Estimates, from a fitted model

Each compound, then its ML-estimated thermal conductivity [W/m·K]
CeNiSb: 2.4
Sr7I12F2 (P-6): 0.65
Sm2Hf2O7: 2.0
TiP2Se5.5S0.5: 1.3
Pt5AlSb3: 11
BaGeSe3: 0.71
YSbTe2O: 1.3
YPPd: 3.1
Bi18Mo3Se4Cl22: 0.65
LiAlS2: 10
LaNiSeO: 2.6
AlInAg2Se4: 0.60
CaLiAs: 4.2
CO4Cl: 2.7
TiH3Br7: 1.0
lutetium gallium garnet: 7.4
AgCl0.15Br0.85: 0.55
TlIn: 51
Ti0.33Nb0.67C: 42
Ti5GaAs2: 7.3
Mn0.9Mg0.1Se: 2.5
ZrZnCd3P3Pt10: 5.5
CsGaSO: 1.4
BaTe2As4: 0.9
In3Sn2Te6: 0.63
LaAgNi2: 19
KSr2P2O8: 1.8
CsNa2Cl3: 1.3
LiAlF4: 7.0
Ba3SiSe5 (I4/mcm): 0.8
Si3Sb2S6: 2.1